ScCaGe in Pnma, (1 0 2)-oriented surface by ML-DFT (r2SCAN) -> surface energy 0.94 J/m²
Bi2Te2Se in R-3m, (0001) surface by ML-r2SCAN+D4 -> ionization energy 5.52 eV
a-Al₂O₃–NbNi interface by ML-DFT (r2SCAN) (remark: a learned potential made the glass; this method failed a lab check) -> effective work function 4.03 eV
NiAl(110) bonded to VN(110) by ML-r2SCAN+rVV10 (remark: this method failed a lab check) -> work of separation 3.03 J/m²
Ta₂AgCo₄La in P4/mmm by ML-DFT (r2SCAN) -> formation energy 0.06 eV per atom
Sb₂TeI in R3̄m by ML-r2SCAN+rVV10 -> formation energy -0.13 eV per atom
6H-SiC(0001̄) contacted by V₃Ir by ML-r2SCAN with HSE06 band edges (remark: this method failed a lab check) -> electron barrier 1.21 eV
CdGa2S4 in I-4 by ML-r2SCAN+rVV10 -> electron effective mass 0.243 electron masses
amorphous 41.9TeO₂-16.3Bi₂O₃-20.9ZrO₂-20.9TiO₂ (mol%) by ML-DFT (r2SCAN) (remark: a learned potential made the glass) -> static dielectric constant 22.8
AuIrHf in I4mm by ML-DFT (r2SCAN) -> plasma frequency 3.23 eV
ordered Hg₀.₆₂₅Zn₀.₃₇₅S in I4̄m2, (1 1 2)-oriented surface by ML-r2SCAN+rVV10 -> ionization energy 5.96 eV
Ca3Y3Al2Si2Rh10 in Amm2, (100) surface by ML-DFT (r2SCAN) -> work function 3.42 eV